# Approximate values from a learned model (not calculations)

Crystal & Space group & Theory & Enthalpy of formation [eV atom⁻¹] \\
\hline
monoclinic ordered PdSn$_{0.25}$Si$_{0.75}$ & Pm, No. 6 & ML-r2SCAN & -0.46 \\
Y3Hf3CrB15 & R3m & ML-r2SCAN & -0.81 \\
Sn2(Te2)(TeH)2 & P1 & ML-r2SCAN+rVV10 & -0.09 \\
orthorhombic Ra$_{2}$Ni$_{4}$Mo$_{7}$O$_{27}$ & Immm, No. 71 & ML-r2SCAN+U & -2.04 \\
triclinic CsMnH$_{2}$Cl$_{8}$ & P$\bar{1}$, No. 2 & ML-r2SCAN+rVV10 & -1.14 \\
trigonal LaCuMgSe$_{3}$ & P31c, No. 159 & ML-r2SCAN+rVV10 & -1.46 \\
hexagonal YPt$_{6}$Sb$_{4}$ & P$\bar{6}$m2, No. 187 & ML-r2SCAN & -0.52 \\
Sc6Co2As & Immm & ML-r2SCAN & -0.45 \\